- MgSbPtGe in F-43m: ML-r2SCAN elastic constant C11 118 GPa